Estimates, from a fitted model

Columns: ML-estimated elastic constant C12 [gigapascals]; ML-estimated bulk modulus B [GPa]; ML-estimated enthalpy of formation [eV per atom]; ML-estimated melting temperature T_m [kelvin]; ML-estimated Debye θ [K]
Ag0.99Au0.01 = 92 104 0.00 1219 220
Li0.2Zr0.8Ge0.94 = 73 117 -0.80 1911 420
B2In5Si = 50 69 0.09 760 220
PrSn2 = 42.5 57 -0.73 1425 220
GdNi0.62Fe2.38 = 73 105 -0.17 1415 310
Al1.68Ga0.32O3 = 156 234 -3.29 2043 890
PbMg0.4Nb0.6O3 = 78 107 -2.27 1546 340
Ar0.8Tc0.2 = 7.3 9.9 -0.27 295 150
Ge2H2Nd = 48.5 72 -0.49 1143 340
CrMgNi = 62 104 -0.05 1266 390
Hf0.47La0.53O1.909 = 121 176 -3.88 2665 460
O4Sb = 29.4 41.9 -0.68 745 330
PbMg0.32Nb0.68O3 = 74 102 -2.29 1491 340
Cu0.54Au0.06In0.2Ge0.2 = 84 101 -0.05 845 240
KGaS2 = 23.0 31.5 -1.26 1174 250
CdCoIn = 67 89 0.02 950 260
F6Li2Si = 23.8 42.0 -3.43 730 470
Hg0.04Mg1.96Ge = 23.3 53 -0.35 1314 460
Br6PtRb2 = 10.4 13.9 -1.19 797 120
Fe0.95Ni0.05 = 134 153 0.02 1619 450
Dy2NiO4 = 115 156 -3.08 2238 380
Ti0.56Ni1.44 (Pm-3m) = 148 186 -0.42 1581 480
Fe0.61Cu0.39 = 110 133 0.08 1325 370
FeO3Se = 45.8 66 -1.21 1024 360